# Output of a DFT surrogate for known or invented materials (not first-principles results)

Calculations on the Ca3MnTm3O6(AsO4)2(01-11) surface [P321] with ML-PBEsol (remark: 4f levels left out) yield an IP of 5.16 eV.

Calculations on the Al5As3Se3(010) surface [Pna2_1] with ML-r²SCAN+rVV10 yield an IP of 5.91 eV.

With ML-r²SCAN+U+rVV10, we obtain for the MgMnGeO4(001) surface [Imma] an IP of 5.53 eV.

Calculations on the SrBiBS4(10-1) surface [C2/m] with ML-r²SCAN+rVV10 yield an IP of 5.57 eV.

Calculations on the SrHf7O15(100) surface [P-1] with ML-r2SCAN yield an IP of 6.04 eV.

With ML-r²SCAN+rVV10, we obtain for the (121) surface of LiBe2BS4 [I-4] an IP of 6.07 eV.

Calculations on the Mg2Zn15Hg3Se20(11-20) surface [R3m] with ML-r2SCAN yield an IP of 5.90 eV.

Calculations on the (010) surface of NaMgBi [Pbca] with ML-r2SCAN yield an IP of 3.51 eV.

With ML-r2SCAN, we obtain for the SrPtN2(110) surface [I-42d] an IP of 3.36 eV.

With ML-r²SCAN+U, we obtain for the (1-10) surface of C8H9N3O2 [P-1] an IP of 5.57 eV.

Calculations on the Be4Cd2Sn3O10(30-1) surface [Cm] with ML-r²SCAN+rVV10 yield an IP of 5.59 eV.

With ML-r2SCAN, we obtain for the (011) surface of Ca2MgCdGa2Cu2Se8 [C2221] an IP of 5.25 eV.

Calculations on the (10-10) surface of ZnSe [P63mc] with ML-r²SCAN+rVV10 yield an IP of 5.85 eV.

Calculations on the (100) surface of RbRhSiO4 [Pnma] with ML-r2SCAN yield an IP of 3.03 eV.

With ML-r2SCAN, we obtain for the Rb2Nb2PbS2Cl10(201) surface [Cc] an IP of 6.70 eV.

With ML-r²SCAN+rVV10, we obtain for the Ru3Ge2Si3P6(100) surface [I-43m] an IP of 5.06 eV.

With ML-r2SCAN, we obtain for the (10-1) surface of Fe2AuI3 [P21/m] an IP of 5.08 eV.

Calculations on the NaMgP(11-20) surface [P6_3mc] with ML-r2SCAN yield an IP of 3.88 eV.

Calculations on the (010) surface of CaLaSrNbO6 [Pc] with ML-r²SCAN+U yield an IP of 5.80 eV.

With ML-r2SCAN, we obtain for the SrTiSi2O7(100) surface [P4bm] an IP of 6.64 eV.

Calculations on the Al2SiO(110) surface [I-42d] with ML-r2SCAN yield an IP of 4.71 eV.

With ML-r²SCAN+rVV10, we obtain for the N2S3Cl(100) surface [Pbca] an IP of 6.22 eV.

Calculations on the (10-4) surface of C12H24N2O2 [P21/c] with ML-r²SCAN+rVV10 yield an IP of 5.21 eV.

With ML-r2SCAN, we obtain for the ordered inverse spinel MgGa2O4(110) surface [P4_122] an IP of 6.42 eV.